Estimated by a model fitted to DFT

Within surrogate r2SCAN+rVV10, tetragonal tungsten monoboride (112) grown on α-W(100) is found to have a work of separation of 6.11 J/m².